monolayer Bi2Se3 on IrO2(110); ML-r2SCAN+rVV10 with HSE06 band edges (remark: this method failed a lab check); barrier height Φ<sub>Bn</sub>: -0.23 eV
RuO<sub>2</sub> (110)–1L-SnO interface; ML-r2SCAN+rVV10 with HSE06 band edges (remark: this method failed a lab check); barrier height Φ<sub>Bn</sub>: 2.32 eV
monolayer WSi2N4 on TiSe2; ML-r2SCAN+rVV10 with HSE06 band edges (remark: this method failed a lab check); barrier height Φ<sub>Bn</sub>: 2.32 eV
monolayer PtS2 on TaN(110); ML-r2SCAN+rVV10 with HSE06 band edges (remark: this method failed a lab check); barrier height Φ<sub>Bn</sub>: 1.61 eV
IrTe<sub>2</sub>–1L-HfSe<sub>2</sub> interface; ML-r2SCAN+rVV10 with HSE06 band edges (remark: this method failed a lab check); barrier height Φ<sub>Bn</sub>: 0.30 eV
monolayer BiOCl on Pd(111); ML-r2SCAN+rVV10 with HSE06 band edges (remark: this method failed a lab check); barrier height Φ<sub>Bn</sub>: 0.07 eV
Os (0001)–1L-SnSe interface; ML-r2SCAN+rVV10 with HSE06 band edges (remark: this method failed a lab check); barrier height Φ<sub>Bn</sub>: 0.72 eV
Cu<sub>3</sub>Au (111)–1L-WS<sub>2</sub> interface; ML-r2SCAN+rVV10 with HSE06 band edges (remark: this method failed a lab check); barrier height Φ<sub>Bn</sub>: 0.60 eV
MoSi<sub>2</sub> (110)–1L-SnO interface; ML-r2SCAN+rVV10 with HSE06 band edges (remark: this method failed a lab check); barrier height Φ<sub>Bn</sub>: 1.62 eV
Ta (111)–1L-PtS<sub>2</sub> interface; ML-r2SCAN+rVV10 with HSE06 band edges (remark: this method failed a lab check); barrier height Φ<sub>Bn</sub>: 2.06 eV
Sn (100)–1L-PdS<sub>2</sub> interface; ML-r2SCAN+rVV10 with HSE06 band edges (remark: this method failed a lab check); barrier height Φ<sub>Bn</sub>: 0.48 eV
Au (110)–1L-BiOCl interface; ML-r2SCAN+rVV10 with HSE06 band edges (remark: this method failed a lab check); barrier height Φ<sub>Bn</sub>: -0.09 eV
AuIn<sub>2</sub> (111)–1L-arsenene interface; ML-r2SCAN+rVV10 with HSE06 band edges (remark: this method failed a lab check); barrier height Φ<sub>Bn</sub>: 0.66 eV
Zn (10-10)–1L-HfS<sub>2</sub> interface; ML-r2SCAN+rVV10 with HSE06 band edges (remark: this method failed a lab check); barrier height Φ<sub>Bn</sub>: 0.29 eV
Os (10-10)–1L-WSSe (S side down) interface; ML-r2SCAN+rVV10 with HSE06 band edges (remark: this method failed a lab check); barrier height Φ<sub>Bn</sub>: 0.73 eV
Ag (110)–1L-Sb<sub>2</sub>Te<sub>3</sub> interface; ML-r2SCAN+rVV10 with HSE06 band edges (remark: this method failed a lab check); barrier height Φ<sub>Bn</sub>: -0.32 eV
VS<sub>2</sub>–1L-GaTe interface; ML-r2SCAN+rVV10 with HSE06 band edges (remark: this method failed a lab check); barrier height Φ<sub>Bn</sub>: 1.61 eV
Ru (0001)–1L-PdSe<sub>2</sub> interface; ML-r2SCAN+rVV10 with HSE06 band edges (remark: this method failed a lab check); barrier height Φ<sub>Bn</sub>: 1.07 eV
In (001)–1L-BiOI interface; ML-r2SCAN+rVV10 with HSE06 band edges (remark: this method failed a lab check); barrier height Φ<sub>Bn</sub>: -0.42 eV
Td-MoTe<sub>2</sub>–1L-MoSSe (S side down) interface; ML-r2SCAN+rVV10 with HSE06 band edges (remark: this method failed a lab check); barrier height Φ<sub>Bn</sub>: 0.42 eV
Tl (0001)–1L-MoSSe (S side down) interface; ML-r2SCAN+rVV10 with HSE06 band edges (remark: this method failed a lab check); barrier height Φ<sub>Bn</sub>: 0.17 eV
NbSe<sub>2</sub>–1L-phosphorene interface; ML-r2SCAN+rVV10 with HSE06 band edges (remark: this method failed a lab check); barrier height Φ<sub>Bn</sub>: 1.33 eV
monolayer SnSe2 on Cd(0001); ML-r2SCAN+rVV10 with HSE06 band edges (remark: this method failed a lab check); barrier height Φ<sub>Bn</sub>: 0.02 eV
monolayer HfSe2 on Tl(10-10); ML-r2SCAN+rVV10 with HSE06 band edges (remark: this method failed a lab check); barrier height Φ<sub>Bn</sub>: 0.18 eV
monolayer GaSe on Bi(0001); ML-r2SCAN+rVV10 with HSE06 band edges (remark: this method failed a lab check); barrier height Φ<sub>Bn</sub>: 0.64 eV
Tl (10-10)–1L-BiOI interface; ML-r2SCAN+rVV10 with HSE06 band edges (remark: this method failed a lab check); barrier height Φ<sub>Bn</sub>: -0.54 eV
monolayer GeSe on Cr(110); ML-r2SCAN+rVV10 with HSE06 band edges (remark: this method failed a lab check); barrier height Φ<sub>Bn</sub>: 1.04 eV
TiS<sub>2</sub>–1L-h-BN interface; ML-r2SCAN+rVV10 with HSE06 band edges (remark: this method failed a lab check); barrier height Φ<sub>Bn</sub>: 3.99 eV
TiSe<sub>2</sub>–1L-MoS<sub>2</sub> interface; ML-r2SCAN+rVV10 with HSE06 band edges (remark: this method failed a lab check); barrier height Φ<sub>Bn</sub>: 1.24 eV
Pt<sub>3</sub>Sn (111)–1L-GaTe interface; ML-r2SCAN+rVV10 with HSE06 band edges (remark: this method failed a lab check); barrier height Φ<sub>Bn</sub>: 0.75 eV
Pd (100)–1L-MoTe<sub>2</sub> interface; ML-r2SCAN+rVV10 with HSE06 band edges (remark: this method failed a lab check); barrier height Φ<sub>Bn</sub>: 0.86 eV
CuZn (110)–1L-SnSe<sub>2</sub> interface; ML-r2SCAN+rVV10 with HSE06 band edges (remark: this method failed a lab check); barrier height Φ<sub>Bn</sub>: 0.28 eV